Estimated by a model fitted to DFT

Compound	Space group	Case	Theory	Remark	Result
wurtzite AlN	P63mc	Zn at a site normally held by Al adjacent to the Zn_Al substitutional defect	surrogate HSE06	shallow levels aren't counted	E(-1/-2) − E_VBM 1.76 eV
monoclinic HfO2	-	Si_O-Zr_Hf pair	ML-predicted HSE06	-	binding energy (positive if they attract) (Si_O(-1) + Zr_Hf(0) → Si_O–Zr_Hf(-1)) 0.16 eV